Machine-learning estimates, not calculations

1. TiO2 (I41/amd), Ca migration by the vacancy mechanism, anatase, on Ti's site, paired with a vacancy of Ti, charge -6: ML-r²SCAN migration barrier 2.13 eV
2. cubic diamond (carbon), B at a substitutional site adjacent to Sc at a substitutional site (B_C–Sc_C): ML-HSE06 Eb ((B_C–Sc_C)× from B_C′ + Sc_C•, isolated defects minus complex) 2.22 eV
3. cubic indium oxide, C-on-O substitution adjacent to a Sc-on-In substitution (C_O–Sc_In): ML-predicted HSE06 Eb ((C_O–Sc_In)•••• from C_O•••• + Sc_In×, isolated defects minus complex) 0.16 eV
4. ZrO2 (P21/c), Si migration by the interstitial mechanism, monoclinic, charge 0: estimated r²SCAN migration barrier 2.26 eV
5. HfSiO4 (I41/amd), N on O's site next to Ti on Hf's site: surrogate HSE06 Eb ((N_O–Ti_Hf)•• from N_O•• + Ti_Hf×, isolated defects minus complex) 0.64 eV
6. diamond cubic Si (Fd-3m), interstitial Co next to interstitial vanadium (V, which isn't a vacancy): ML-estimated HSE06 (remark: shallow levels aren't counted) (+2/+1) CTL above the VBM 0.45 eV
7. beta-silicon nitride, La-on-Si substitution adjacent to the N vacancy (La_Si–V_N): estimated HSE06 (remark: shallow levels aren't counted) (−1/−2) CTL below the CBM 1.82 eV
8. w-aluminum nitride, La-on-Al substitution adjacent to a Mn interstitial (La_Al–Mnᵢ): surrogate HSE06 Eb ((La_Al–Mnᵢ)× from La_Al× + Mnᵢ×, isolated defects minus complex) 0.31 eV
9. o-hafnium oxide (Pca2₁), Sn-on-Hf substitution adjacent to an Y-on-Hf substitution (Sn_Hf–Y_Hf): estimated HSE06 Eb ((Sn_Hf–Y_Hf)′′′ from Sn_Hf′′ + Y_Hf′, isolated defects minus complex) -0.18 eV
10. α-quartz silica (P3₂21), As-on-O substitution adjacent to a Zr-on-Si substitution (As_O–Zr_Si): estimated HSE06 (remark: shallow levels aren't counted) (+3/+2) CTL above the VBM 0.96 eV
11. α-Al2O3 (R-3c), As on Al's site next to Mn on Al's site: ML-estimated HSE06 (remark: shallow levels aren't counted) (−1/−3) CTL above the VBM 6.35 eV
12. GeO2 (P3121), N migration by the interstitial mechanism, α-quartz, charge -3: surrogate r²SCAN migration barrier 1.44 eV
13. 4H-silicon carbide (P6₃mc), Ag-on-C substitution adjacent to a Ge-on-Si substitution (Ag_C–Ge_Si): ML-estimated HSE06 (remark: shallow levels aren't counted) (−1/−2) CTL above the VBM 2.22 eV
14. wurtzite zinc oxide (P6₃mc), Hf-on-Zn substitution adjacent to the Zn self-interstitial (Hf_Zn–Znᵢ): surrogate HSE06 (remark: shallow levels aren't counted) (+4/+2) CTL above the VBM 2 eV
15. tungstenite (tungsten disulfide) (P6₃/mmc), Be-on-W substitution adjacent to a C-on-S substitution (Be_W–C_S): estimated HSE06 Eb ((Be_W–C_S)′ from Be_W′ + C_S×, isolated defects minus complex) 0.59 eV
16. Si₂N₂O (disilicon dinitride oxide) (Cmc2₁), Be-on-Si substitution adjacent to a F-on-O substitution (Be_Si–F_O): ML-HSE06 Eb ((Be_Si–F_O)′ from Be_Si′′ + F_O•, isolated defects minus complex) 3.24 eV
17. Cu₂O (cuprous oxide) (Pn3̄m), diffusion of interstitial Br, cuprite, charge state +3: ML-estimated r²SCAN migration barrier 0.69 eV
18. ordered Hf₀.₅Zr₀.₅O₂ (Pc), Ca-on-Hf substitution adjacent to a Ta-on-Zr substitution (Ca_Hf–Ta_Zr), atomically ordered alloy: ML-HSE06 Eb (EF at midgap, isolated defects minus complex) 0.45 eV
19. α-SnO (P4/nmm), Hf on Sn's site next to La on Sn's site: surrogate HSE06 (remark: shallow levels aren't counted) (+1/−1) CTL above the VBM 0.37 eV
20. h-BN (P63/mmc), Al on B's site next to P on B's site: ML-predicted HSE06 (remark: shallow levels aren't counted) (0/−1) CTL below the CBM 0.7 eV
21. wurtzite gallium nitride, Ca-on-Ga substitution adjacent to a Co interstitial (Ca_Ga–Coᵢ): surrogate HSE06 Eb ((Ca_Ga–Coᵢ)•• from Ca_Ga× + Coᵢ••, isolated defects minus complex) 1.42 eV
22. 2H-molybdenum disulfide (P6₃/mmc), Cu-on-Mo substitution adjacent to a Ti-on-Mo substitution (Cu_Mo–Ti_Mo): estimated HSE06 Eb ((Cu_Mo–Ti_Mo)′′ from Cu_Mo′ + Ti_Mo′, isolated defects minus complex) 0.22 eV
23. cubic scandium oxide (Ia3̄), N-on-O substitution adjacent to a W-on-Sc substitution (N_O–W_Sc): estimated HSE06 (remark: shallow levels aren't counted) (+1/0) CTL above the VBM 3.69 eV
24. β-gallium oxide (C2/m), Hf-on-Ga substitution adjacent to a Na-on-Ga substitution (Hf_Ga–Na_Ga): ML-predicted HSE06 (remark: shallow levels aren't counted) (+1/0) CTL below the CBM 3.42 eV